Estimated by a model fitted to DFT

* BaBiO3(001) (C2/m) grown on CaSnO3(01-12) (R-3): ML-predicted r2SCAN+rVV10 work of separation 1.2 J/m²
* Co2MnSi(211) (Fm-3m) grown on TiSb2(110) (I4/mcm): ML-predicted r2SCAN+rVV10 work of separation 2.7 J/m²
* InS(100) (Pnnm) grown on PbTiO3(100) (Pm-3m): ML-predicted r2SCAN+rVV10 work of separation 0.6 J/m²
* AuBr(001) (P42/ncm) grown on CaTe(100) (Fm-3m): ML-predicted r2SCAN+rVV10 work of separation 0.2 J/m²